Estimates for ideal, clean interfaces

hexagonal YCu5(10-10) on cubic BaTe(100) was studied in ML-r²SCAN+rVV10 (remark: this method failed a lab check: work of separation), where its work of interfacial separation equals 1 J m-2.
Within ML-r²SCAN+rVV10, Fm-3m GeTe(110) on F-43m BeSe(110) is found to have a work of interfacial separation of 0.3 J m-2.
hexagonal AlB2(10-12) on hexagonal Zn(0001) was studied in ML-r²SCAN+rVV10, where its work of interfacial separation equals 1.4 J m-2.
Within ML-r²SCAN+rVV10, the interface between Co(0001) and C49-type TiSi2(001) (remark: this method has passed no lab check, and failed one on pairs that react) is found to have a work of separation (WoS) of 4 J m-2.
rhombohedral Ti2O3(0001) on orthorhombic CsS(010) was studied in ML-r²SCAN+rVV10 (remark: this method failed a lab check: work of separation), where its work of interfacial separation equals 1.1 J m-2.
Within ML-r²SCAN+rVV10, NaCl-type HoAs(100) on cubic Laves phase ScNi2(110) is found to have a work of interfacial separation of 2.4 J m-2.
L12 ThRh3(100) on tetragonal MoSi2(101) was studied in ML-r²SCAN+rVV10, where its work of interfacial separation equals 5.2 J m-2.
Within ML-r²SCAN+rVV10, trigonal HfSe2(0001) on monoclinic In2Ge2O7(010) is found to have a work of interfacial separation of 0.4 J m-2.
tetragonal ZnSnP2(100) on tetragonal LaCuOS(001) was studied in ML-r²SCAN+rVV10, where its work of interfacial separation equals 1.1 J m-2.
tetragonal NbTe4(100) on hcp Os(0001) was studied in ML-r²SCAN+rVV10, where its work of interfacial separation equals 1.7 J m-2.
I4/mmm Pt2Si(112) on I4/mmm In(110) was studied in ML-r²SCAN+rVV10, where its work of interfacial separation equals 2.3 J m-2.
monoclinic XeF4(10-2) on cubic CdS(110) was studied in ML-r²SCAN+rVV10, where its work of interfacial separation equals 0.6 J m-2.
Within ML-r²SCAN+rVV10, the interface between Sn(100) and Ca-ended CaTiO3(010) (remark: this method failed a lab check: a work of adhesion's change between two substrates) is found to have a work of separation (WoS) of 0.5 J m-2.
Within ML-r²SCAN+rVV10, cubic FeNi3(110) on tetragonal Sm2O2Te(103) (remark: this method failed a lab check: work of separation) is found to have a work of interfacial separation of 1.9 J m-2.
Within ML-r²SCAN+rVV10, monoclinic Te2O5(100) on orthorhombic PtF4(010) is found to have a work of interfacial separation of 0.9 J m-2.
Within ML-r²SCAN+rVV10, P63/mmc PtSn(10-10) on P63/mmc Hf(10-11) is found to have a work of interfacial separation of 3.3 J m-2.
Within ML-r²SCAN+rVV10, cubic LaNi2(111) on tetragonal ZnCN2(110) (remark: this method failed a lab check: work of separation) is found to have a work of interfacial separation of 1.3 J m-2.
cubic Mo3Ga(110) on cubic ScPd3(110) was studied in ML-r²SCAN+rVV10, where its work of interfacial separation equals 4.5 J m-2.
hexagonal CaAgP(10-10) on cubic AgBr(111) was studied in ML-r²SCAN+rVV10, where its work of interfacial separation equals 1.7 J m-2.
Within ML-r²SCAN+rVV10, face-centered cubic Ni(100) on tetragonal Fe2B(001) is found to have a work of interfacial separation of 5.3 J m-2.
Within ML-r²SCAN+rVV10, hexagonal WN(10-10) on cubic InP(110) (remark: this method failed a lab check: work of separation) is found to have a work of interfacial separation of 0.6 J m-2.
orthorhombic MgTe2O5(110) on tetragonal Zr3GeO8(101) was studied in ML-r²SCAN+rVV10, where its work of interfacial separation equals 1 J m-2.
monoclinic TaSe3(10-1) on tetragonal TaAs(101) was studied in ML-r²SCAN+rVV10, where its work of interfacial separation equals 1.5 J m-2.
Within ML-r²SCAN+rVV10, Al3Sc(111) on NaTaO3(010) (orthorhombic perovskite structure) (remark: this method failed a lab check: a work of adhesion's change between two substrates) is found to have a work of separation (WoS) of 0.8 J m-2.
sulvanite-type Cu3TaTe4(100) on zinc-blende ZnTe(100) was studied in ML-r²SCAN+rVV10, where its work of interfacial separation equals 0.7 J m-2.
fcc Pt(111) on orthorhombic BaTiO3(100) was studied in ML-r²SCAN+rVV10 (remark: this method failed a lab check: work of separation), where its work of interfacial separation equals 1.5 J m-2.
Pbca ZnSb(010) on Cmcm BaPdS2(110) was studied in ML-r²SCAN+rVV10, where its work of interfacial separation equals 0.4 J m-2.
cubic TiRu(100) on δ-UO3(110) was studied in ML-r²SCAN+rVV10 (remark: this method failed a lab check: work of separation), where its work of interfacial separation equals 3.3 J m-2.
Within ML-r²SCAN+rVV10, P63/mmc Hf(10-10) on P-6m2 WC(10-11) is found to have a work of interfacial separation of 4.6 J m-2.
Fm-3m Ir(111) on R-3c NaNO3(10-14) was studied in ML-r²SCAN+rVV10 (remark: this method failed a lab check: work of separation), where its work of interfacial separation equals 0.6 J m-2.
Within ML-r²SCAN+rVV10, L12 NbRh3(111) on hexagonal Tc(0001) is found to have a work of interfacial separation of 5.6 J m-2.
the interface between V(110) and diamond-type C(110) was studied in ML-r²SCAN+rVV10 (remark: this method failed its lab check), where its work of separation (WoS) equals 7.2 J m-2.